Q: What does ML-DFT-r2SCAN give for monoclinic MgSrGe2O6 (C2/c, no. 15)?
A: The elastic shear modulus is 56 GPa.

Task: estimate the ML-r2SCAN with HSE06 band edges result for an Ag antisite on the Zn site (Ag(Zn)) in tetragonal AgZn2GaS4 (silver zinc gallium sulfide) (I-42m, no. 121) (in the growth that favours it most) (remark: further charges may be stable).
Answer: formation energy (E_F = E_g/2) 0.0 eV

Task: estimate the ML-r2SCAN+rVV10 with HSE06 band edges result for the Os(0001)/monolayer HfSe2 contact (remark: this method failed a lab check).
Answer: E_c − E_F at the interface 0.3 eV

Task: estimate the ML-DFT-r2SCAN result for Cu7Ir7W3S14O47 (I4/m).
Answer: predicted bandgap 0.7 eV

Task: estimate the ML-DFT-r2SCAN result for monoclinic Ge4Te6AsPPd12 (C2/m, no. 12).
Answer: predicted bandgap 0.0 eV

Q: What does ML-DFT-r2SCAN give for Hf3YbAu2 (P4mm)?
A: The predicted bandgap is 0.0 eV.

Task: estimate the ML-DFT-r2SCAN result for amorphous Zn–W–Mg–Ga–O (15.9 at.% Zn, 10.5 at.% W, 9.3 at.% Mg, 3.1 at.% Ga and 61.2 at.% O) (remark: a learned potential made the glass).
Answer: static dielectric constant 12

Q: What does an ML model of a learned potential give for amorphous GeAsSeS (atomic ratio Ge:As:Se:S = 10:15:52:23)?
A: The ρ is 3.6 g/cm^3.